# A fitted model's guesses for known or invented materials (not calculations)

Compound  Space group  Functional  Remark  Result
amorphous Y85Ti15 oxide  -  ML-r²SCAN+rVV10  a learned potential made the glass  formation energy E_f -3.77 eV atom⁻¹
lead zirconate (100) on a chromium nitride (100) substrate  -  ML-r²SCAN+rVV10 with HSE06 band edges  -  VBO (PbZrO3 − CrN) -0.84 eV
Ag5LaTe4  #71  ML-r²SCAN+rVV10  without LO-TO splitting  highest optical phonon frequency at Γ 151 cm⁻¹
Ba3Ni4Pb8Y  #71  ML-LDA  -  shear modulus G 26.5 GPa